Surrogate-model predictions for real and hypothetical materials (not simulated directly)

Calculations on S vacancy in K2Tc3S6 (C2/c) with ML-HSE06 (remark: further charges may be stable) yield a transition level ε(0/-1) measured from the VBM of 1.41 eV.
Calculations on a substitutional vanadium impurity at the germanium site in CdGeAsP (I212121) with ML-r2SCAN with HSE06 band edges (remark: further charges may be stable) yield a transition level ε(0/-1) measured from the VBM of 0.58 eV.
With ML-r2SCAN with HSE06 band edges, we obtain for H vacancy in Cs2Mg(H2P2O7)2·2H2O (P-1) (remark: further charges may be stable) a transition level ε(0/-1) measured from the VBM of 2.20 eV.
Calculations on a substitutional germanium impurity at the yttrium site (GeY) in YCuOSe (P4/nmm) with ML-DD-RSH-CAM (remark: further charges may be stable) yield a transition level ε(0/-1) measured from the VBM of 0.70 eV.
With ML-r2SCAN with HSE06 band edges, we obtain for a substitutional aluminum impurity at the magnesium site (AlMg) in MgSn2O5 (Cmcm) (remark: further charges may be stable) a transition level ε(0/-1) measured from the VBM of 3.80 eV.
With ML-r2SCAN with HSE06 band edges, we obtain for a substitutional nitrogen impurity at the oxygen site (NO) in Ba2Sb2O7 (Imma) (remark: further charges may be stable) a transition level ε(0/-1) measured from the VBM of 1.88 eV.
With ML-r2SCAN with HSE06 band edges, we obtain for a substitutional nitrogen impurity at the oxygen site (NO) in NZP-type SrZr4(PO4)6 (remark: further charges may be stable) a transition level ε(0/-1) measured from the VBM of 2.65 eV.
Calculations on a substitutional magnesium impurity at the lanthanum site (MgLa) in triclinic La2W2O9 with ML-r2SCAN with HSE06 band edges (remark: further charges may be stable) yield a transition level ε(0/-1) measured from the VBM of 1.15 eV.
Calculations on Li on Ca's site in Ca2V2O7 (C2/m) with ML-HSE06 (remark: further charges may be stable) yield a transition level ε(0/-1) measured from the VBM of 0.97 eV.
With ML-HSE06, we obtain for a substitutional carbon impurity at the phosphorus site (CP) in CuP10 (P-1) (remark: further charges may be stable) a transition level ε(0/-1) measured from the VBM of 0.49 eV.
Calculations on C on N's site in C9H23N3Si (P-1) with ML-r2SCAN with HSE06 band edges (remark: further charges may be stable) yield a transition level ε(0/-1) measured from the VBM of 4.16 eV.
Calculations on S vacancy in KCuGeS3 (C2/c) with ML-DD-RSH-CAM (remark: further charges may be stable) yield a transition level ε(0/-1) measured from the VBM of 2.53 eV.
With ML-HSE06, we obtain for antisite zinc on the sulfur sublattice (ZnS) in ordered Cd0.5Zn0.5S (P-4m2) (remark: further charges may be stable) a transition level ε(0/-1) measured from the VBM of 2.59 eV.
Calculations on interstitial N in Ca2YSc4SbN8 (Cc) with ML-r2SCAN with HSE06 band edges (remark: further charges may be stable) yield a transition level ε(0/-1) measured from the VBM of 1.16 eV.
With ML-r2SCAN+rVV10 with HSE06 band edges, we obtain for a substitutional carbon impurity at the phosphorus site (CP) in Be2Tl5Cd3P5S3O2 (P1) (remark: further charges may be stable) a transition level ε(0/-1) measured from the VBM of 0.07 eV.
Calculations on Co on H's site in HoHO (F-43m) with ML-HSE06 (remark: further charges may be stable; 4f levels left out) yield a transition level ε(0/-1) measured from the VBM of 3.12 eV.
With ML-r2SCAN with HSE06 band edges, we obtain for a substitutional nitrogen impurity at the arsenic site (NAs) in ordered GaAs0.5P0.5 (P-4m2) (remark: further charges may be stable) a transition level ε(0/-1) measured from the VBM of 1.69 eV.
With ML-HSE06, we obtain for a substitutional carbon impurity at the phosphorus site (CP) in SrIn2P2 (P63/mmc) (remark: further charges may be stable) a transition level ε(0/-1) measured from the VBM of 0.00 eV.
With ML-r2SCAN+rVV10 with HSE06 band edges, we obtain for a substitutional scandium impurity at the yttrium site (ScY) in YAgTe2 (P-421m) (remark: further charges may be stable) a transition level ε(0/-1) measured from the VBM of 1.49 eV.
Calculations on a substitutional oxygen impurity at the phosphorus site (OP) in Ca6Bi2AsP (P21/c) with ML-r2SCAN+rVV10 with HSE06 band edges (remark: further charges may be stable) yield a transition level ε(0/-1) measured from the VBM of 1.50 eV.
Calculations on a substitutional aluminum impurity at the gallium site (AlGa) in Lu5GaS9 (P-1) with ML-HSE06 (remark: further charges may be stable) yield a transition level ε(0/-1) measured from the VBM of 3.05 eV.
With ML-HSE06, we obtain for a substitutional lead impurity at the bismuth site (PbBi) in BaBiSbO6 (P-31c) (remark: further charges may be stable) a transition level ε(0/-1) measured from the VBM of 1.36 eV.
With ML-r2SCAN with HSE06 band edges, we obtain for a substitutional carbon impurity at the nitrogen site (CN) in Be14Si2BiN13 (P42/nnm) (remark: further charges may be stable) a transition level ε(0/-1) measured from the VBM of 0.53 eV.
Calculations on a substitutional lithium impurity at the beryllium site (LiBe) in BeGeN2 (Pna21) with ML-r2SCAN with HSE06 band edges (remark: further charges may be stable) yield a transition level ε(0/-1) measured from the VBM of 0.74 eV.
Calculations on a substitutional nitrogen impurity at the sulfur site (NS) in CdS (F-43m) with ML-r2SCAN with HSE06 band edges (remark: further charges may be stable) yield a transition level ε(0/-1) measured from the VBM of 0.67 eV.
With ML-HSE06, we obtain for a substitutional lithium impurity at the magnesium site (LiMg) in ordered Mg0.25Cd0.75Te (P-43m) (remark: further charges may be stable) a transition level ε(0/-1) measured from the VBM of 0.11 eV.
Calculations on interstitial oxygen (O_i) in CaCo2O4 (C2/m) with ML-HSE06 (remark: further charges may be stable) yield a transition level ε(0/-1) measured from the VBM of 2.26 eV.
With ML-r2SCAN with HSE06 band edges, we obtain for interstitial O in Zn2Al2O5 (Ima2) (remark: further charges may be stable) a transition level ε(0/-1) measured from the VBM of 1.61 eV.
Calculations on a substitutional cobalt impurity at the arsenic site (CoAs) in BeSiAs2 (I-42d) with ML-HSE06 (remark: further charges may be stable) yield a transition level ε(0/-1) measured from the VBM of 0.65 eV.
Calculations on a substitutional manganese impurity at the gallium site (MnGa) in ordered Ga0.5Al1.5O3 (R-3) with ML-r2SCAN with HSE06 band edges (remark: further charges may be stable) yield a transition level ε(0/-1) measured from the VBM of 4.05 eV.
With ML-r2SCAN with HSE06 band edges, we obtain for Al on Mg's site in MgAl2O(BO3)2 (R-3c) (remark: further charges may be stable) a transition level ε(0/-1) measured from the VBM of 6.22 eV.
Calculations on a substitutional indium impurity at the hafnium site (InHf) in HfO2 (Pbca) with ML-r2SCAN with HSE06 band edges (remark: further charges may be stable) yield a transition level ε(0/-1) measured from the VBM of 0.83 eV.